{"compound": "RuCuLi2F8", "space_group": "Cmmm", "system": "Ru self-interstitial, in the growth limit that most favours this defect", "method": "ML-r2SCAN with HSE06 band edges", "remark": "further charges may be stable", "ΔH_f (E_F = E_VBM + E_g/2) [eV]": 3.4}
{"compound": "In6PtGe2O9", "space_group": "Fm-3m", "system": "vacant Ge site, in the growth limit that most favours this defect", "method": "ML-r2SCAN with HSE06 band edges", "remark": "further charges may be stable", "ΔH_f (E_F = E_VBM + E_g/2) [eV]": 5.5}
{"compound": "InLi3F6", "space_group": "Pna21", "system": "vacant Li site, in the growth limit that most favours this defect", "method": "ML-r2SCAN with HSE06 band edges", "remark": "further charges may be stable", "ΔH_f (E_F = E_VBM + E_g/2) [eV]": -0.5}
{"compound": "RhLuF6", "space_group": "R-3", "system": "vacant F site, in the growth limit that most favours this defect", "method": "ML-r2SCAN with HSE06 band edges", "remark": "further charges may be stable", "ΔH_f (E_F = E_VBM + E_g/2) [eV]": 2.1}
{"compound": "TiSrSiO5", "space_group": "C2/c", "system": "B-on-Si substitution, in the growth limit that most favours this defect", "method": "ML-r2SCAN with HSE06 band edges", "remark": "further charges may be stable", "ΔH_f (E_F = E_VBM + E_g/2) [eV]": 0.9}
{"compound": "BaMgHf2O6", "space_group": "R-3c", "system": "Ba-on-Mg antisite defect, in the growth limit that most favours this defect", "method": "ML-r2SCAN with HSE06 band edges", "remark": "further charges may be stable", "ΔH_f (E_F = E_VBM + E_g/2) [eV]": 3.1}
{"compound": "Ga3AlP4", "space_group": "P-43m", "system": "Pd on Al's site", "method": "an ML model of the study of a defect (r2SCAN, against HSE06's band edges)", "remark": "further charges may be stable", "defect formation energy for a midgap Fermi level, minimized over the allowed atomic chemical potentials [eV]": 2.2}
{"compound": "Ag2BiInS4", "space_group": "Pmn21", "system": "S vacancy, in the growth that favours it most", "method": "ML-r2SCAN+rVV10 with HSE06 band edges", "remark": "further charges may be stable", "ΔH_f (E_F = E_VBM + E_g/2) [eV]": 1.4}
{"compound": "PdScSb", "space_group": "F-43m", "system": "Sn-on-Sb substitution, in the growth limit that most favours this defect", "method": "ML-r2SCAN with HSE06 band edges", "remark": "further charges may be stable", "ΔH_f (E_F = E_VBM + E_g/2) [eV]": -0.4}
{"compound": "Ca4SiN4", "space_group": "P21/c", "system": "P on N's site, in the growth that favours it most", "method": "ML-r2SCAN with HSE06 band edges", "remark": "further charges may be stable", "ΔH_f (E_F = E_VBM + E_g/2) [eV]": 1.6}
{"compound": "GaInS3", "space_group": "Cmc21", "system": "Ta-on-In substitution, in the growth limit that most favours this defect", "method": "ML-r2SCAN+rVV10 with HSE06 band edges", "remark": "further charges may be stable", "ΔH_f (E_F = E_VBM + E_g/2) [eV]": 0.8}
{"compound": "Ag3AsSe4", "space_group": "Pmn21", "system": "vacant Ag site, in the growth limit that most favours this defect", "method": "ML-r2SCAN with HSE06 band edges", "remark": "further charges may be stable", "ΔH_f (E_F = E_VBM + E_g/2) [eV]": 0.3}
{"compound": "zircon (ZrSiO4)", "system": "F-on-O substitution, in the growth limit that most favours this defect", "method": "ML-r2SCAN with HSE06 band edges", "remark": "further charges may be stable", "ΔH_f (E_F = E_VBM + E_g/2) [eV]": 0.0}
{"compound": "CaTe", "space_group": "F-43m", "system": "interstitial Fe", "method": "an ML model of the study of a defect (r2SCAN+rVV10, against HSE06's band edges)", "remark": "further charges may be stable", "defect formation energy for a midgap Fermi level, minimized over the allowed atomic chemical potentials [eV]": 2.4}
{"compound": "Y3ScO6", "space_group": "Ia-3", "system": "Br on O's site, in the growth that favours it most", "method": "ML-r2SCAN with HSE06 band edges", "remark": "further charges may be stable", "ΔH_f (E_F = E_VBM + E_g/2) [eV]": 0.5}
{"compound": "Sc2Se3", "space_group": "Fddd", "system": "F-on-Se substitution", "method": "an ML model of the study of a defect (r2SCAN, against HSE06's band edges)", "remark": "further charges may be stable", "defect formation energy for a midgap Fermi level, minimized over the allowed atomic chemical potentials [eV]": 0.5}